ML-r2SCAN meta-GGA predicts that a dilute solid solution of manganese in α-aluminum has a heat of solution from its element of -0.61 eV. ML-r2SCAN meta-GGA predicts that Zr₇₅Al₁₀P₁₀Ti₅ glass (remark: a learned potential made the glass; the modulus is about 15% above a fully relaxed glass's) has a Young's modulus of 93 GPa. ML-r²SCAN+rVV10 predicts that amorphous In18Se47Ta35 (remark: a learned potential made the glass) has a density of 8.53 g/cm³. ML-r2SCAN meta-GGA predicts that Ta₄Mn₄FeGe₂ in #115 has a formation energy of -0.15 eV per atom. ML-HSE06 + SOC predicts that the Cd₀.₂₅Mg₀.₇₅S₀.₀₆₂₅Te₀.₉₃₇₅/Zn₀.₁₂₅Cd₀.₈₇₅Se₀.₂₅Te₀.₇₅ heterojunction, (001) orientation, at the in-plane lattice constant of CdTe (remark: this method failed a lab check) has an electron barrier from the first layer into the second of -0.84 eV. ML-r²SCAN+rVV10 with HSE06 band edges predicts that substitutional As on the Se site (As(Se)) in barium selenide in #225 (remark: further charges may be stable) has a transition level above valence band (0/-1) of 1.39 eV. ML-r2SCAN meta-GGA predicts that Ca₆Sc₂Ga₄O₁₅ in #9 has a static dielectric constant of 15.9. ML-HSE06+D3 gives W₆Te₃Se₂₆S₁₆ in #143 a formation energy of -0.27 eV per atom. ML-HSE06 + SOC predicts that InP/Si0.28125Ge0.71875 on ZnTe(001) (remark: this method failed a lab check) has an electron barrier from the first layer into the second of -0.23 eV. ML-r2SCAN meta-GGA predicts that PbUV₂O₉ in #14 has a hole mass of 4.3 m_e. ML-r2SCAN meta-GGA predicts that Ca₂Mn₄FeCoAs₈ in #139 (remark: without LO-TO splitting) has a highest zone-center phonon of 283 cm⁻¹. ML-r2SCAN meta-GGA gives a BaOs/SiO₂ gate stack (remark: a learned potential made the glass; this method failed a lab check) an effective work function of 2.83 eV.